neptunium silicide NpSi<sub>3</sub> in #221 by ML-DFT (r2SCAN) -> r.m.s. Fermi speed 4.74 ×10⁵ m/s
La<sub>2</sub>Pd<sub>5</sub>Ir<sub>4</sub> intermetallic in #12 by ML-DFT (r2SCAN) -> r.m.s. Fermi speed 3.17 ×10⁵ m/s
TbZn<sub>2</sub>PdAu<sub>3</sub> intermetallic in #166 by ML-DFT (r2SCAN) -> r.m.s. Fermi speed 7.38 ×10⁵ m/s
dysprosium osmium silicide DyOs<sub>2</sub>Si<sub>2</sub> in #139 by ML-DFT (r2SCAN) -> r.m.s. Fermi speed 5.40 ×10⁵ m/s
yttrium nickel arsenide Y<sub>2</sub>Ni<sub>8</sub>As in #38 by ML-DFT (r2SCAN) -> r.m.s. Fermi speed 2.43 ×10⁵ m/s
Zr<sub>2</sub>PdGa intermetallic in #129 by ML-DFT (r2SCAN) -> r.m.s. Fermi speed 3.70 ×10⁵ m/s
La3ScAlZn2In3C in P4mm by ML-DFT (r2SCAN) -> r.m.s. Fermi speed 3.72 ×10⁵ m/s
Y10Al2CdInGa2 in Fdd2 by ML-DFT (r2SCAN) -> r.m.s. Fermi speed 1.86 ×10⁵ m/s